Machine-learning estimates, not calculations

* tetragonal Hf3Si2 (100) on a rhombohedral RbHoO2 (10-14) substrate: estimated r2SCAN+rVV10 (remark: this method failed a lab check: work of separation) W_sep 1.81 J m⁻²
* Pm-3m AuZn(100) on P63/mmc Ti2GaC(0001): estimated r2SCAN+rVV10 W_sep 3.68 J m⁻²
* P63mc BeO(11-20) on P-3m1 CaMg2Bi2(10-11): estimated r2SCAN+rVV10 W_sep 0.39 J m⁻²
* cubic xenon (111) on a hexagonal CaAgAs (10-10) substrate: estimated r2SCAN+rVV10 W_sep 0.26 J m⁻²
* Pmn21 Cu2HgSiSe4(110) on I41/amd YVO4(110): estimated r2SCAN+rVV10 W_sep 0.48 J m⁻²
* tetragonal tungsten disilicide (001) on a cubic copper(I) iodide (100) substrate: estimated r2SCAN+rVV10 (remark: this method failed a lab check: work of separation) W_sep 1 J m⁻²
* hexagonal Ti3Se4 (10-10) on a tetragonal TiGa3 (112) substrate: estimated r2SCAN+rVV10 W_sep 1.54 J m⁻²
* body-centered cubic niobium (110) on an orthorhombic lead bromide (001) substrate: estimated r2SCAN+rVV10 (remark: this method failed a lab check: work of separation) W_sep 1.62 J m⁻²
* tetragonal tungsten disilicide (101) on a hexagonal Ti2GaC (0001) substrate: estimated r2SCAN+rVV10 W_sep 4.37 J m⁻²
* tetragonal AlInP2 (100) [zincblende (110)] on a cubic cesium chloride (110) substrate: estimated r2SCAN+rVV10 W_sep 0.42 J m⁻²
* ζ-Fe2N-type ditungsten carbide (101) on a cotunnite-type barium hydride (011) substrate: estimated r2SCAN+rVV10 (remark: this method failed a lab check: work of separation) W_sep 2.28 J m⁻²
* trigonal bismuth phosphate (10-10) on an orthorhombic Na2PtO2 (001) substrate: estimated r2SCAN+rVV10 W_sep 0.68 J m⁻²
* tetragonal Sr3Ti2O7 (001) on a defect chalcopyrite zinc indium selenide (100) substrate: estimated r2SCAN+rVV10 W_sep 0.29 J m⁻²
* B1 thorium monoselenide (100) on a tetragonal CsAuCl3 (112) substrate: estimated r2SCAN+rVV10 (remark: this method failed a lab check: work of separation) W_sep 1.64 J m⁻²
* P21/m Ta2Se3(10-1) on I41/amd Sn(100): estimated r2SCAN+rVV10 W_sep 0.49 J m⁻²
* CaCu5-type YCo5 (11-21) on a hexagonal LaZn5 (0001) substrate: estimated r2SCAN+rVV10 W_sep 3.25 J m⁻²
* Pnna SnWO4(010) on P42/nmc HfO2(100): estimated r2SCAN+rVV10 W_sep 0.83 J m⁻²
* MgCu2-type ZrW2 (111) on a tetragonal diplatinum silicide (101) substrate: estimated r2SCAN+rVV10 W_sep 4.16 J m⁻²
* Fddd RuAl2(001) on Pnma BaH2(001): estimated r2SCAN+rVV10 W_sep 1.19 J m⁻²
* CuAu(101) on AlN(11−20) (wurtzite structure): estimated r2SCAN+rVV10 (remark: this method failed its lab check) W_sep 1.75 J m⁻²
* cadmium (0001)–C-terminated ditungsten carbide (110) interface: estimated r2SCAN+rVV10 (remark: this method has passed no lab check, and failed one on pairs that react) W_sep 1.69 J m⁻²
* Im-3m Ta(110) on I-4 Zr3Te(110): estimated r2SCAN+rVV10 W_sep 3.94 J m⁻²
* cubic iridium triphosphide (110) on a tetragonal barium titanate (110) substrate: estimated r2SCAN+rVV10 W_sep 1.2 J m⁻²
* bct indium (001) on a cubic iridium (100) substrate: estimated r2SCAN+rVV10 W_sep 3.72 J m⁻²